Machine-learning estimates, not calculations

Q: What does estimated r²SCAN+rVV10 give for the NdAlO<sub>3</sub>(0001)/Cs<sub>2</sub>O(0001) interface?
A: The separation work is 0.6 J m⁻².

Q: What does estimated r²SCAN+rVV10 give for Pnma YCrO3(001) on P21/c LaTaO4(001)?
A: The separation work is 2 J m⁻².

Task: estimate the estimated r²SCAN+rVV10 result for the Y<sub>2</sub>C<sub>3</sub>(100)/Y<sub>2</sub>BiO<sub>2</sub>(001) interface.
Answer: separation work 1.8 J m⁻²

Task: estimate the estimated r²SCAN+rVV10 result for the hexagonal C(0001)/ZnO<sub>2</sub>H<sub>2</sub>(010) interface (remark: this method failed a lab check: work of separation).
Answer: separation work 0.3 J m⁻²

Task: estimate the estimated r²SCAN+rVV10 result for Pm-3m LaCd(100) on I41/amd ScPO4(110) (remark: this method failed a lab check: work of separation).
Answer: separation work 1.2 J m⁻²

Q: What does estimated r²SCAN+rVV10 give for the FeRh(110)/PtSi(100) interface?
A: The separation work is 3.4 J m⁻².

Task: estimate the estimated r²SCAN+rVV10 result for the Mo(110)/NaBr(100) interface (remark: this method failed a lab check: work of separation).
Answer: separation work 0.5 J m⁻²

Task: estimate the estimated r²SCAN+rVV10 result for Ag(001) on C(111) (diamond structure) (remark: this method failed its lab check).
Answer: ideal work of separation (W<sub>sep</sub>) 0.9 J m⁻²

Q: What does estimated r²SCAN+rVV10 give for the La<sub>2</sub>BiO<sub>2</sub>(103)/Ir(100) interface?
A: The separation work is 2.5 J m⁻².

Task: estimate the estimated r²SCAN+rVV10 result for the ScSb(100)/Ag<sub>2</sub>ZnSnS<sub>4</sub>(110) interface (remark: this method failed a lab check: work of separation).
Answer: separation work 0.7 J m⁻²

Task: estimate the estimated r²SCAN+rVV10 result for P42/mnm SnO2(110) on Pm-3m ScF3(110).
Answer: separation work 1.5 J m⁻²

Task: estimate the estimated r²SCAN+rVV10 result for the cubic ZrO<sub>2</sub>(111)/Ba<sub>3</sub>In<sub>2</sub>O<sub>6</sub>(001) interface.
Answer: separation work 0.9 J m⁻²